# Output of a DFT surrogate

Calculations on the amorphous Al2O3/Pt3V interface with ML-r²SCAN (remark: a learned potential made the glass; this method failed a lab check) yield an effective metal work function of 5.00 eV.
Calculations on crystalline HfN on amorphous SiO2 with ML-r²SCAN (remark: a learned potential made the glass; this method failed a lab check) yield an effective metal work function of 4.72 eV.
With ML-r²SCAN, we obtain for the amorphous Al2O3/Os3Cr interface (remark: a learned potential made the glass; this method failed a lab check) an effective metal work function of 4.52 eV.
With ML-r²SCAN, we obtain for the amorphous ZrO2/crystalline Nb3Pd interface (remark: a learned potential made the glass; this method failed a lab check) an effective metal work function of 3.77 eV.
With ML-r²SCAN, we obtain for the amorphous Al2O3/crystalline CuC interface, with 4.5 interfacial O atoms per nm² (remark: a learned potential made the glass; this method failed a lab check) an effective metal work function of 4.86 eV.
Calculations on the amorphous Al2O3/Ti3In interface with ML-r²SCAN (remark: a learned potential made the glass; this method failed a lab check) yield an effective metal work function of 3.82 eV.
With ML-r²SCAN, we obtain for the amorphous HfO2/crystalline Ba3ScN4 interface (remark: a learned potential made the glass; this method failed a lab check) an effective metal work function of 3.53 eV.
With ML-r²SCAN, we obtain for Ba3Bi on amorphous Al2O3 with 2 O/nm² between them (remark: a learned potential made the glass; this method failed a lab check) an effective metal work function of 3.13 eV.
With ML-r²SCAN, we obtain for the amorphous HfO2/Au3Pd interface (remark: a learned potential made the glass; this method failed a lab check) an effective metal work function of 4.98 eV.
With ML-r²SCAN, we obtain for the amorphous HfSiO4/Ti3Ca interface, with 7 interfacial O atoms per nm² (remark: a learned potential made the glass; this method failed a lab check) an effective metal work function of 3.62 eV.
With ML-r²SCAN, we obtain for largely disordered Hf3Pt on amorphous ZrO2 with 2 O/nm² between them (remark: a learned potential made the glass; this method failed a lab check) an effective metal work function of 3.59 eV.
With ML-r²SCAN, we obtain for the amorphous HfO2/BaTa interface, with 7 interfacial O atoms per nm² (remark: a learned potential made the glass; this method failed a lab check) an effective metal work function of 3.26 eV.
With ML-r²SCAN, we obtain for the amorphous Al2O3/WSi3 interface, with 4.5 interfacial O atoms per nm² (remark: a learned potential made the glass; this method failed a lab check) an effective metal work function of 4.35 eV.
With ML-r²SCAN, we obtain for Mg3Nb on amorphous Al2O3 with 2 O/nm² between them (remark: a learned potential made the glass; this method failed a lab check) an effective metal work function of 3.39 eV.
Calculations on the amorphous HfO2/Mn3Tc interface with ML-r²SCAN (remark: a learned potential made the glass; this method failed a lab check) yield an effective metal work function of 4.04 eV.
Calculations on the amorphous HfO2/RhTi interface with ML-r²SCAN (remark: a learned potential made the glass; this method failed a lab check) yield an effective metal work function of 3.82 eV.
Calculations on Zr3Zn on amorphous ZrO2 with ML-r²SCAN (remark: a learned potential made the glass; this method failed a lab check) yield an effective metal work function of 3.72 eV.
Calculations on the amorphous Al2O3/crystalline Ta3HfN4 interface with ML-r²SCAN (remark: a learned potential made the glass; this method failed a lab check) yield an effective metal work function of 4.72 eV.
With ML-r²SCAN, we obtain for W3Cd on amorphous HfO2 (remark: a learned potential made the glass; this method failed a lab check) an effective metal work function of 3.85 eV.
With ML-r²SCAN, we obtain for In3Hf on amorphous Al2O3 (remark: a learned potential made the glass; this method failed a lab check) an effective metal work function of 4.05 eV.
Calculations on PbTa on amorphous HfSiO4 with ML-r²SCAN (remark: a learned potential made the glass; this method failed a lab check) yield an effective metal work function of 4.41 eV.
Calculations on the amorphous HfSiO4/crystalline Pd3Mo interface with ML-r²SCAN (remark: a learned potential made the glass; this method failed a lab check) yield an effective metal work function of 4.85 eV.
With ML-r²SCAN, we obtain for crystalline NbMg on amorphous Al2O3 with 7 O/nm² between them (remark: a learned potential made the glass; this method failed a lab check) an effective metal work function of 3.28 eV.
Calculations on the amorphous SiO2/crystalline Ti3Sn interface with ML-r²SCAN (remark: a learned potential made the glass; this method failed a lab check) yield an effective metal work function of 3.93 eV.
Calculations on the amorphous HfO2/RuIr interface with ML-r²SCAN (remark: a learned potential made the glass; this method failed a lab check) yield an effective metal work function of 4.54 eV.
With ML-r²SCAN, we obtain for the amorphous ZrO2/LuZr interface, with 7 interfacial O atoms per nm² (remark: a learned potential made the glass; this method failed a lab check) an effective metal work function of 3.50 eV.
With ML-r²SCAN, we obtain for crystalline BaYN2 on amorphous HfO2 (remark: a learned potential made the glass; this method failed a lab check) an effective metal work function of 3.56 eV.
Calculations on crystalline W3Ti on amorphous HfO2 with ML-r²SCAN (remark: a learned potential made the glass; this method failed a lab check) yield an effective metal work function of 3.87 eV.
Calculations on the amorphous ZrO2/Ru3Mo interface, with 4.5 interfacial O atoms per nm² with ML-r²SCAN (remark: a learned potential made the glass; this method failed a lab check) yield an effective metal work function of 4.68 eV.
Calculations on the amorphous ZrO2/Cd3Os interface with ML-r²SCAN (remark: a learned potential made the glass; this method failed a lab check) yield an effective metal work function of 3.87 eV.
Calculations on the amorphous HfO2/Fe3Tc interface with ML-r²SCAN (remark: a learned potential made the glass; this method failed a lab check) yield an effective metal work function of 4.19 eV.
With ML-r²SCAN, we obtain for the amorphous HfSiO4/PtZr interface (remark: a learned potential made the glass; this method failed a lab check) an effective metal work function of 4.01 eV.